Machine-learned estimates follow: all values approximate what the named method would give, and none is a calculation or measurement. Some random noise has been added.

What does ML-estimated HSE06 give for the association energy (energy released on pairing, with all species neutral) of the 1NN complex of substitutional As on the Ge site with the Fe interstitial in SiGe, ordered as zinc blende (the real alloy is random)? 0.3 eV.
For the binding energy (drop in energy from two distant neutral defects to one neutral pair) for a pair of adjacent defects in Ge comprising an extra vanadium atom between lattice sites and substitutional Au, the ML-estimated HSE06 value is 1.9 eV.
ML-estimated HSE06 puts the interstitial detachment energy (cost of moving the added interstitial far from the cluster, all species neutral) for an extra Ni atom between lattice sites added to a dopant-vacancy complex of composition BiV in Si at 2.52 eV.
The entry for a complex of substitutional Mn on the Ge site and Zr occupying one Ge site at nearest-neighbour separation in SiGe (F-43m) records the ML-estimated HSE06 defect binding energy (pair and separate parts all uncharged, positive means bound) as 0.7 eV.
For a complex of the O_i defect and the Na_Ge substitutional defect at nearest-neighbour separation in SiGe, the binding energy (energy released when two neutral defects form a neutral pair) at the ML-estimated HSE06 level of theory is 2.33 eV.
Within ML-estimated HSE06, the pairing energy (isolated neutral defects minus neutral pair, positive if bound) for the nearest-neighbour configuration of one Nb atom in an interstitial position and substitutional Se on the Si site in SiGe (F-43m) comes to about 1.0 eV.
With exchange and correlation described by ML-estimated HSE06, the stepwise interstitial binding energy for the Mo_i defect attached to the dopant-decorated vacancy B3V in silicon (remark: all defects neutral) is about 4.0 eV.
For the 1NN complex of one P atom in place of a host Si atom with a single Nb interstitial in SiGe, ordered as zinc blende (the real alloy is random), the defect-pair binding energy (all species neutral, positive for attraction) expected from ML-estimated HSE06 is 0.3 eV.
Density functional theory with ML-estimated HSE06 puts the pairwise binding energy for one Nb atom in place of a host Ge atom next to Sn occupying one Ge site in SiGe, ordered as zinc blende (the real alloy is random) (remark: all defects neutral) at 0.6 eV.
